1. Sc3Pt2TiLa2Ca (Amm2): ML-r2SCAN meta-GGA reflectivity at the dip 43 %
2. Au5Zn4Ru (P4/mmm): ML-r2SCAN meta-GGA reflectivity at the dip 62 %
3. Cr4InAs8 (F-43m): ML-r2SCAN meta-GGA reflectivity at the dip 42 %
4. Sn5Al5Ca6Sr8 (P4/m): ML-r2SCAN+rVV10 reflectivity at the dip 44 %